formula, space group, case, theory, remark, result
"Pd3P on Si(001), with segregated S", -, -, ML-r²SCAN, -, interface energy 0.16 J/m²
silicon carbide (111)B [F-43m] with a monoclinic Ni5Ge3(001) overlayer, -, -, ML-r2SCAN+rVV10, this method failed a lab check, work of separation 3.86 J/m²
triclinic Cs2NbIn8Te15S3, P1, "neutral vacant tellurium site, under tellurium-rich conditions", ML-r2SCAN+rVV10, -, formation energy 0.97 eV
(001)-oriented monoclinic KPd2In2 surface, C2/m, -, ML-r²SCAN, -, work function 2.20 eV
monoclinic La8Ag2In, C2/m, -, ML-r²SCAN, -, bulk modulus 34.8 GPa
monoclinic Ca2Te3O8, C2/c, -, ML-r2SCAN+U, -, mean electron effective mass 2.22 m_e
HfZr2Ge2, P42/mnm, -, ML-r²SCAN, without LO-TO splitting, highest zone-center phonon frequency 264 cm-1
BaIBr, Pnma, -, ML-r2SCAN+D4, -, predicted band gap 4.06 eV
AcBi3Se6, P21/m, -, ML-r2SCAN and r2SCAN+rVV10, -, static dielectric constant 32.4
interface between ZrPt3 and O-terminated diamond(111), -, -, ML-r²SCAN, -, interface energy -2.90 J/m²
a-Sb–Te (26 at.% Sb and 74 at.% Te), -, -, ML-r2SCAN+D3, a learned potential made the glass, predicted gap without tail states 0.85 eV
PtTh7O16, C2/m, -, ML-r²SCAN, -, electronic permittivity 4.88
(023)-oriented orthorhombic MnC2O5 surface, Cmcm, -, ML-r2SCAN+U, -, ionization energy 6.35 eV
elpasolite Cs2NaErCl6, -, zirconium substitutional on erbium, ML-r2SCAN+rVV10 with HSE06 band edges, further charges may be stable; 4f levels left out, transition level above valence band (+1/0) 4.13 eV
monoclinic Cs3Mn10V14H3O46, C2/c, -, ML-r2SCAN+U, -, hole mass 18.4 m_e
monoclinic aluminum tantalate, P21/c, -, ML-r²SCAN, -, bulk modulus 239 GPa